Surrogate-model predictions

Formula  Functional  Work of separation per unit area [J/m²]
film of body-centered cubic Na(110) on cubic YSb(100)  surrogate r2SCAN+rVV10  0.65
film of orthorhombic V3B4(001) on tetragonal Nb4N5(001)  surrogate r2SCAN+rVV10  5.75
film of hexagonal CaIn2P2(0001) on tetragonal MgH2(101)  surrogate r2SCAN+rVV10  0.94
film of orthorhombic Ru2Si(001) on orthorhombic LaRh(010)  surrogate r2SCAN+rVV10  2.98
film of cubic RhSi(111) on CaF2-type NiSi2(111)  surrogate r2SCAN+rVV10  3.62
film of rhombohedral CsICl2(10-11) on half-Heusler DyNiSb(110)  surrogate r2SCAN+rVV10  1.63
I41/amd GdVO4(100) on P-3m1 CaMg2N2(0001)  surrogate r2SCAN+rVV10  1.02
film of cubic TmAu(110) on orthorhombic NiSi(001)  surrogate r2SCAN+rVV10  2.97